orthorhombic MgCd$_{3}$Po$_{4}$ in Amm2, Cd-on-Po antisite defect (CdPo)
functional: ML-DD-RSH-CAM
remark: further charges may be stable
E(-1/0) - E$_{VBM}$: 1.23 eV

In0.5Al0.5As/Al0.5Ga0.5As0.125Sb0.875 on InAs(001)
functional: ML-HSE06 + spin-orbit coupling
remark: this method failed a lab check
valence band offset (In$_{0.5}$Al$_{0.5}$As relative to Al$_{0.5}$Ga$_{0.5}$As$_{0.125}$Sb$_{0.875}$): -0.48 eV

orthorhombic Sc$_{6}$AgAu$_{5}$ in Cmmm
functional: ML-r2SCAN+rVV10
rigidity modulus: 41.0 GPa

Au$_{3}$Zn on top of 4H-SiC (000-1)
functional: ML-r2SCAN with HSE06 band edges
remark: this method failed a lab check
electron Schottky barrier: 1.59 eV